Approximate values from a learned model for real and hypothetical materials

Calculations on a Tl(0001) contact to 1L-WSSe (Se side down) with ML-r²SCAN+rVV10 yield a unrelaxed work of separation of 0.4 J/m². Calculations on AlSb(100) (F-43m) on BeTe(100) (F-43m), coincidence cell 2 with ML-r²SCAN+rVV10 (remark: this method failed a lab check) yield a work of separation of 1.8 J/m². Calculations on CdBeSe2 (I4mm, No. 107) with ML-DFT-HSE06 yield an electronic permittivity of 5.9. With ML-r²SCAN+rVV10, we obtain for a Cu3Au(111) contact to 1L-GaSe a unrelaxed work of separation of 0.6 J/m². With ML-HSEsol, we obtain for Mg2CdSe3 (Cmc21, No. 36) a static dielectric constant of 7. With ML-r²SCAN+rVV10, we obtain for the (31-1) facet of La6Co2C (C2/m, No. 12) a surface energy of 0.7 J/m2. Calculations on the (101) facet of barium metatantalate (P4/mmm, No. 123) with ML-DFT-r2SCAN yield an ionization energy of 6.4 eV. With ML-r²SCAN+rVV10 with HSE06 band edges, we obtain for the CoAl(110)/rutile-type GeO2(100) interface an electron barrier of 0.1 eV. Calculations on Hg0.5Zn0.0625Mg0.4375S0.4375Te0.5625/In0.3125Al0.6875As0.1875Sb0.8125 on Al0.375Ga0.625Sb(001) with ML-HSE06 with spin–orbit coupling (remark: this method failed a lab check) yield an electron barrier from the first layer into the second of 0.9 eV. With ML-r²SCAN+rVV10 with HSE06 band edges, we obtain for the Pb(111)/MgO(110) interface an electron barrier of 3.1 eV. With ML-r²SCAN+rVV10, we obtain for the (100) facet of BiOSeH (Pnma, No. 62) an ionization energy of 5.1 eV. With ML-DFT-r2SCAN, we obtain for amorphous Ta67Ni33 oxide (remark: a learned potential made the glass) a static dielectric constant of 17. Calculations on Si on As's site in In3GaAs4 (P-43m) with ML-DFT-HSE06 (remark: further charges may be stable) yield a transition level above valence band (0/-1) of 0.0 eV. Calculations on N on O's site in MgGeO3 (R-3) with ML-DFT-HSE06 (remark: further charges may be stable) yield a transition level above valence band (0/-1) of 3.0 eV. With ML-RPBE, we obtain for the (10-10) surface of Hf3Al (P63/mmc) an adsorption energy of Cl by RPBE of -2.4 eV. Calculations on GaB3O6 (C2, No. 5) with ML-DD-r²SCANH with spin-orbit coupling yield a predicted band gap of 9.2 eV.